# ML estimates for possibly hypothetical materials

Formula  Method  Remark  ΔE_form [eV per atom]
a-Al₀.₃₇Y₀.₃₅Si₀.₂₈Ox  ML-r2SCAN  a learned potential made the glass  -3.3
a-Sr₀.₃₇Al₀.₂₉Mg₀.₂₁Ta₀.₁₃Ox  ML-r2SCAN  a learned potential made the glass  -3.1
amorphous La48Y34As18 oxide  ML-r2SCAN  a learned potential made the glass  -3.3
a-Si₀.₈La₀.₀₇Ti₀.₀₇Mg₀.₀₆Ox  ML-r2SCAN  a learned potential made the glass  -3.0
amorphous Si97Ti3 oxide  ML-r2SCAN  a learned potential made the glass  -2.9
amorphous As53Te47  ML-r2SCAN+D3  a learned potential made the glass  0.1
amorphous silicon titanium magnesium oxynitride (Si₀.₈₈Ti₀.₀₉Mg₀.₀₃O₁.₁₃₃N₀.₅₅₈)  ML-r2SCAN  a learned potential made the glass  -2.2
a-S₀.₅₂Ge₀.₂₃Si₀.₁₅Ga₀.₁  ML-r2SCAN+D3  a learned potential made the glass  -0.4